Estimates, from a fitted model

For each compound: ML-estimated band gap energy [eV]; ML-estimated characteristic Debye temperature [kelvins]; ML-estimated melting temperature [K]; ML-estimated static permittivity
Li0.97Pt0.03ZnP = 1.93 480 1437 13.5
BaBe2As2 = 0.94 350 1829 18.4
LaMn0.04Cu0.96SO = 2.76 320 1754 19.6
LuTlTe2 = 0.98 150 1501 21.9
NaCl0.97F0.03 = 8.40 320 1034 5.7
Nd0.99Sm0.01Br3 = 4.32 170 976 11.4
Gd2MnTe4 = 0.96 180 1548 18.0
cubic Cd0.13Hg0.87Te [No. 216] = 0.14 140 920 19.6
K2HfTeSe6 = 1.68 170 977 15.0
BaAg2SeS4 = 1.87 200 982 11.5
orthorhombic LaNb0.03Rh0.97O3 [No. 62] = 1.28 400 2023 17.6
Na3Dy4GaO9 = 4.79 400 1831 14.2
RbScS0.75Se1.25O6 [P63mc] = 5.15 310 1168 8.3
La2PtS5 = 1.43 280 1694 20.2
CaLa4S5O6 = 2.70 340 1610 14.9
Rb0.9Cs0.1Br = 6.87 130 916 4.88